Surrogate-model predictions

compound	method	remark	ideal work of separation [J/m2]
Yb(110) (Fm-3m) on YbIn(110) (Pm-3m)	estimated r2SCAN+rVV10	-	1.66
P-3m1 MgCl2(0001) on P-31m InSiTe3(0001)	estimated r2SCAN+rVV10	-	0.19
Mg(0001) (P63/mmc) on RbSmSe2(10-14) (R-3m)	estimated r2SCAN+rVV10	this method failed a lab check: work of separation	0.5
V3Si(100) (Pm-3n) on C(0001) (P63/mmc)	estimated r2SCAN+rVV10	-	0.99
P-3m1 La2O3(01-11) on P-3m1 Nd2O3(01-11)	estimated r2SCAN+rVV10	-	2
R-3m Ba3Nb2O8(0001) on Pnma BeAl2O4(100)	estimated r2SCAN+rVV10	-	2.1
I4/mmm Gd2BiO2(101) on P63/mmc Ti2GaC(0001)	estimated r2SCAN+rVV10	-	2.94
HfTe2(0001) (P-3m1) on SiGe(110) (F-43m)	estimated r2SCAN+rVV10	this method failed a lab check: work of separation	0.32
Sn(110) (I41/amd) on NdGa2(0001) (P6/mmm)	estimated r2SCAN+rVV10	-	2.13
P6222 CrSi2(10-10) on Fm-3m KCl(110)	estimated r2SCAN+rVV10	-	1.05
ZrSi(010) (Cmcm) on Cs2PtCl6(100) (Fm-3m)	estimated r2SCAN+rVV10	this method failed a lab check: work of separation	0.25
I4/mmm Tb2O2Te(103) on Fm-3m BaF2(111)	estimated r2SCAN+rVV10	-	0.73
In(110) (I4/mmm) on CuRhO2(01-12) (R-3m)	estimated r2SCAN+rVV10	this method failed a lab check: work of separation	1.71
Na2O(111)/AgMg(110) interface	estimated r2SCAN+rVV10	this method failed a lab check: a work of adhesion's change between two substrates	0.66
Pa(110) (I4/mmm) on ScPdSb(110) (F-43m)	estimated r2SCAN+rVV10	this method failed a lab check: work of separation	2.56
Ti3SiC2(0001) (P63/mmc) on La(100) (Fm-3m)	estimated r2SCAN+rVV10	-	3.23
P63/mmc BN(0001) on R-3m RbHoO2(0001)	estimated r2SCAN+rVV10	-	0.2
P-62m Pd2Ge(11-21) on P63/mmc MoS2(0001)	estimated r2SCAN+rVV10	this method failed a lab check: work of separation	0.65
Zr2Ni(101) (I4/mcm) on MgCl2(0001) (P-3m1)	estimated r2SCAN+rVV10	this method failed a lab check: work of separation	0.39
LuIr2(100) (Fd-3m) on YCu5(10-10) (P6/mmm)	estimated r2SCAN+rVV10	-	3.69
AgCuS(010) (Cmcm) on SrSnO3(010) (Pnma)	estimated r2SCAN+rVV10	-	0.83
Pm-3n V3Si(100) on F-43m ScPdSb(110)	estimated r2SCAN+rVV10	this method failed a lab check: work of separation	2.58
Ta2Ni(110) (I4/mcm) on HfO2(001) (P42/nmc)	estimated r2SCAN+rVV10	this method failed a lab check: work of separation	2.97
HfN(100) (Fm-3m) on Pd4S(001) (P-421c)	estimated r2SCAN+rVV10	-	3.26